Neural-network predictions for known or invented materials (not simulated directly).

Compound  Symmetry  Functional  Interband ε2 (3 eV)
Sc2SiCuO  #5  ML-DFT-r2SCAN  10.7
Ca8Mg7AlCu8  P-1  ML-DFT-r2SCAN  4.21
Sr2Cu10Si4Ir  #6  ML-DFT-r2SCAN  10.4
Ba4Au  #198  ML-DFT-r2SCAN  2.74
Nd2Cu2Si  C2/c  ML-DFT-r2SCAN  11.0
YHf2V2Zn4Ru3  #119  ML-DFT-r2SCAN  19.2
Y5MgIn6  #71  ML-DFT-r2SCAN  13.1
Sc12ZrAl3  #123  ML-DFT-r2SCAN  10.4
Ba3Ni2P4  #12  ML-DFT-r2SCAN  8.0
Sc4AlZn8Pd5  #35  ML-DFT-r2SCAN  10.6
Dy3Zn2Ni3  P63/mcm  ML-DFT-r2SCAN  12.4
NbMg  #63  ML-DFT-r2SCAN  15.8
La2Pd6P3  #189  ML-DFT-r2SCAN  12.5
V2Ir5SiB2  #127  ML-DFT-r2SCAN  21.1
Mg3Zn7Fe4  #12  ML-DFT-r2SCAN  15.0
TiInAs  #147  ML-DFT-r2SCAN  16.3
Sr3Ca3Mg8Pd4Au4  #164  ML-DFT-r2SCAN  4.59
TaTi3Nb3Ga12Au  #123  ML-DFT-r2SCAN  17.4
Rh2SiIn  P4/mmm  ML-DFT-r2SCAN  12.4
Au2Ga3Si  #115  ML-DFT-r2SCAN  16.6
Ti2PbB  #63  ML-DFT-r2SCAN  16.6
MgAuSn2  Cmcm  ML-DFT-r2SCAN  13.6
Mg4CoCuPd5Au5  I4/mmm  ML-DFT-r2SCAN  9.4
Mn10Ge7  P-31m  ML-DFT-r2SCAN  12.6
Pd3IrSe8  #12  ML-r2SCAN+rVV10  11.9
Ta7Cr  #12  ML-DFT-r2SCAN  16.9
YZr4Se8  #166  ML-DFT-r2SCAN  6.21
La7Al13Cu3Ag2  #7  ML-DFT-r2SCAN  13.4
Tb4AuGa3  #123  ML-DFT-r2SCAN  12.9
HoNbB4  #55  ML-DFT-r2SCAN  13.9
Ba6MgFe5  #65  ML-DFT-r2SCAN  8.5
Sc2V3Co  #166  ML-DFT-r2SCAN  16.0